# Machine-learning estimates for materials that may not exist (not simulated directly)

With ML-r2SCAN and r2SCAN+rVV10, we obtain for MgGa2O2Se2 in #1 a maximum polar-mode LO frequency ω_LO of 716 cm-1.
With ML-r²SCAN, we obtain for GdRh3B2 in P6/mmm an ε″ (interband, 0.5 eV) of 41.
Calculations on Y2CoC10 in #55 with ML-r²SCAN yield a CIELAB lightness L* of 69.
With ML-r2SCAN + spin-orbit coupling, we obtain for Rb4CaCd3F12 in #229 a band gap E_g including spin-orbit coupling (r2SCAN) of 4.5 eV.